At the ML-r²SCAN+rVV10 level, BaTe(100) deposited on NiAl(110) (remark: this method failed a lab check) shows a W_sep of 0.84 J m⁻².
At the ML-r²SCAN+rVV10 level, Bi2OS2(001) deposited on Gd2O3(110) (remark: this method failed a lab check) shows a W_sep of 0.74 J m⁻².